Within ML-r2SCAN+rVV10 with HSE06 band edges, a ThOTe(001) [P4/nmm]/Bi2TeO6(010) [Cmce] heterostructure is found to have a valence band lineup (ThOTe measured from Bi2TeO6) of 2.16 eV.
Within ML-r2SCAN meta-GGA, neutral V_{Gd} in Gd3SnO (space group Pm-3m) (Gd-rich) is found to have a ΔE_f of 0.48 eV.
Within ML-r2SCAN meta-GGA, crystalline NbWC2 on amorphous SiO2 (remark: a learned potential made the glass) is found to have an unrelaxed work of separation of 0.72 J/m².
Mg on Ga's site in AgGaSiS4 (space group I-4) was studied in ML-r2SCAN with HSE06 band edges (remark: further charges may be stable), where its (0/+1) donor level above the valence band equals 0.26 eV.
Si2TeO7 (space group P-31c) was studied in ML-HSE06 hybrid DFT, where its estimated E_g equals 5.06 eV.
Within ML-r2SCAN+rVV10, the CaBr2(110) [Pnnm]/Si2N2O(010) [Cmc21] interface (remark: this method failed a lab check) is found to have a work of interfacial separation of 0.86 J/m².
Within ML-HSE06 hybrid DFT, amorphous Ge40Ga23Se37 (remark: a learned potential made the glass) is found to have an estimated electronic gap not counting tail states of 1.86 eV.
Sn_{Zn} in ZnSnAs2 (space group I-42d) was studied in ML-r2SCAN with HSE06 band edges (remark: further charges may be stable), where its (0/+1) donor level above the valence band equals 0.77 eV.